Estimates, from a fitted model

# ML-estimated static dielectric constant
Al₀.₉₇Fe₀.₀₃HO₂ | 8.7
NiTiNb₂O₈ | 25.0
Mg4.8V1.2MnO8 | 11.6
TiSe₀.₂S₁.₈ | 86
Ba2YTaLa0.0024Ce0.0136O6.032 | 36.3
Ba₂Tm₀.₅Ce₀.₀₁₈Lu₀.₅NbO₆.₀₄ | 39.3
TeH2Ge2O6 | 8.5
KHoP4S12 | 8.1
Co2CO4 (R-3) | 8.1
Ho₄Ge₂S₃O₇ | 14.5
EuTiPO₆ | 18.0
BiAsSe₄ | 36.3
GeH₉C₁.₉Si₀.₁NO | 4.46
CaNiTiTe4 | 30.4
InAg₃B₃H₉C₆ | 6.5
CaCd2N2 (P-3m1) | 22.1